Surrogate-model predictions

surrogate r²SCAN+rVV10 run on Rh (110) [Fm3̄m]/BaS (100) [Fm3̄m] junction (remark: this method failed a lab check: work of separation) finished: ideal work of separation (W_sep) = 1.47 J/m^2
surrogate r²SCAN+rVV10 run on TaN (101̄0) [P6̄m2]/Cd (0001) [P6₃/mmc] junction finished: ideal work of separation (W_sep) = 0.84 J/m^2
surrogate r²SCAN+rVV10 run on P6/mmm HfB2(0001) on P21/c MoO2(010) finished: ideal work of separation (W_sep) = 4.07 J/m^2
surrogate r²SCAN+rVV10 run on Fe₂B (101) [I4/mcm]/Ba₃Nb₂O₈ (011̄2) [R3̄m] junction (remark: this method failed a lab check: work of separation) finished: ideal work of separation (W_sep) = 0.72 J/m^2
surrogate r²SCAN+rVV10 run on Co₂AlSi₂ (0001) [P3̄m1]/NiAl (111) [Pm3̄m] junction finished: ideal work of separation (W_sep) = 4.64 J/m^2
surrogate r²SCAN+rVV10 run on Nb₅Ge₃ (211) [I4/mcm]/Ta (110) [Im3̄m] junction finished: ideal work of separation (W_sep) = 4.14 J/m^2
surrogate r²SCAN+rVV10 run on Zr(0001) on ReB2(10−10) (rhenium diboride structure) (remark: this method has passed no lab check, and failed one on pairs that react) finished: separation work = 5.5 J/m^2
surrogate r²SCAN+rVV10 run on Nb₅Te₄ (100) [I4/m]/Zr₅Te₆ (112̄0) [P3̄m1] junction finished: ideal work of separation (W_sep) = 0.52 J/m^2
surrogate r²SCAN+rVV10 run on AgCuS (010) [Cmcm]/Na₂Se (110) [Fm3̄m] junction finished: ideal work of separation (W_sep) = 0.69 J/m^2
surrogate r²SCAN+rVV10 run on Fm-3m ThGe(100) on P42/mnm CrO2(100) finished: ideal work of separation (W_sep) = 2.54 J/m^2
surrogate r²SCAN+rVV10 run on Ti₂InN (0001) [P6₃/mmc]/RbErO₂ (101̄4) [R3̄m] junction (remark: this method failed a lab check: work of separation) finished: ideal work of separation (W_sep) = 1.53 J/m^2
surrogate r²SCAN+rVV10 run on PtIn₂ (111) [Fm3̄m]/FeNi₃ (111) [Pm3̄m] junction finished: ideal work of separation (W_sep) = 2.4 J/m^2
surrogate r²SCAN+rVV10 run on Fm-3m Pd(110) on I4/mmm Ca2ZnN2(001) (remark: this method failed a lab check: work of separation) finished: ideal work of separation (W_sep) = 1.79 J/m^2
surrogate r²SCAN+rVV10 run on Pnnm CuSe2(001) on I4/mmm TaNi2(001) finished: ideal work of separation (W_sep) = 3.18 J/m^2
surrogate r²SCAN+rVV10 run on RbO (011) [Immm]/FeAs₂ (010) [Pnnm] junction finished: ideal work of separation (W_sep) = 0.37 J/m^2
surrogate r²SCAN+rVV10 run on P6/mmm LaZn5(10-10) on P6/mmm NbAu2(11-20) finished: ideal work of separation (W_sep) = 3.06 J/m^2
surrogate r²SCAN+rVV10 run on P63/mmc Ru(10-11) on Im-3m Na(110) finished: ideal work of separation (W_sep) = 1.67 J/m^2
surrogate r²SCAN+rVV10 run on Pnma Sb2S3(100) on F-43m GaN(110) finished: ideal work of separation (W_sep) = 0.63 J/m^2
surrogate r²SCAN+rVV10 run on R-3c LaAlO3(01-12) on R-3m KLaO2(10-14) finished: ideal work of separation (W_sep) = 1.04 J/m^2
surrogate r²SCAN+rVV10 run on Cu₃Sn (001) [Pmmn]/MgAl₂Se₄ (0001) [R3̄m] junction (remark: this method failed a lab check: work of separation) finished: ideal work of separation (W_sep) = 0.27 J/m^2
surrogate r²SCAN+rVV10 run on SrGa₄ (112) [I4/mmm]/NbP (101) [I4₁md] junction finished: ideal work of separation (W_sep) = 1.97 J/m^2
surrogate r²SCAN+rVV10 run on R-3m KHoS2(10-14) on P-4m2 AlGaAs2(100) [zincblende (110)] finished: ideal work of separation (W_sep) = 0.74 J/m^2
surrogate r²SCAN+rVV10 run on WB₂ (0001) [P6₃/mmc]/ZrO₂ (110) [Fm3̄m] junction (remark: this method failed a lab check: work of separation) finished: ideal work of separation (W_sep) = 2.24 J/m^2
surrogate r²SCAN+rVV10 run on RuO₂ (101) [P4₂/mnm]/V (110) [Im3̄m] junction finished: ideal work of separation (W_sep) = 5.81 J/m^2
surrogate r²SCAN+rVV10 run on Cmce CoGe2(201) on F-43m GaN(110) (remark: this method failed a lab check: work of separation) finished: ideal work of separation (W_sep) = 1.68 J/m^2
surrogate r²SCAN+rVV10 run on Bi₂Ru₂O₇ (111) [Fd3̄m]/RbLaS₂ (0001) [R3̄m] junction (remark: this method failed a lab check: work of separation) finished: ideal work of separation (W_sep) = 0.36 J/m^2
surrogate r²SCAN+rVV10 run on SrSi₆N₈ (110) [Imm2]/HoNiSb (110) [F4̄3m] junction finished: ideal work of separation (W_sep) = 2.29 J/m^2
surrogate r²SCAN+rVV10 run on Sc₂C (011̄1) [P3̄m1]/CuGaSe₂ (101) [I4̄2d] junction (remark: this method failed a lab check: work of separation) finished: ideal work of separation (W_sep) = 1.95 J/m^2
surrogate r²SCAN+rVV10 run on IrGe₄ (0001) [P3₁21]/V₃Sn (111) [Pm3̄n] junction finished: ideal work of separation (W_sep) = 3.83 J/m^2
surrogate r²SCAN+rVV10 run on BaBiO₃ (010) [C2/m]/In₄Te₃ (010) [Pnnm] junction finished: ideal work of separation (W_sep) = 0.57 J/m^2
surrogate r²SCAN+rVV10 run on Pm-3m Ni3Si(100) on Pm-3m NdCd(100) finished: ideal work of separation (W_sep) = 3.66 J/m^2
surrogate r²SCAN+rVV10 run on Ag₃Sn (100) [Pmmn]/MgAu (111) [Pm3̄m] junction finished: ideal work of separation (W_sep) = 1.73 J/m^2